Estimates, from a fitted model

# ML-estimated specific electrical resistance [μΩ cm]
PrPt2B2N is 110
K₂₄Si₁₃₆ is 81
NdMnNiAsO₃ is 355
V3Al0.9In0.1 is 168
HfC₂ is 60
Nb5PB2 is 39.3
Cr₀.₇₁Co₁.₂₉As is 330
LaAl₁.₄Si₀.₆ is 60
Y₃V₂N₆ is 147
CaNi₂Sb₂ is 26.4
Ca₃Rh₄O₁₃ is 262
Hf4GaN3 (Pm-3m) is 90
In₈Rh₂Se is 161
In₂Al is 7.8
tetragonal Li(GeIr)₂ (P4/mbm) is 85
V3Si2 is 110
DyCr₂Si₂C is 117
GdSi2Au1.8S0.2 (I4/mmm) is 40.2
Ba₃LiO is 118
YbPd2B2C is 93
Sr₃Ag₁₃Ir₄ is 36.0
Se2Sm2Ge3 is 101
FeSb is 265
Yb6Ga43Cr4 is 58
V₇Fe₃C₈ is 74
tetragonal LiP₂Pd₂ (I4/mmm) is 29.6
BPt4 is 22.2
Sm₂InSi₂ is 60
Si₂Pt is 38.6
cubic Cr₄N (Pm3̄m) is 83
Ti0.99Nb0.01Co2Si is 62
Zr5Co2O2 is 90